tetragonal HoOScSe₂ (space group P4/nmm), at 300 K
functional: ML-DFT-r2SCAN
κ_lat without phonon-isotope scattering: 6 W m-1 K-1

monoclinic Al₄Ho₂Pd₁₁Ti (space group P2₁/m)
functional: ML-DFT-r2SCAN
bulk modulus K: 147 GPa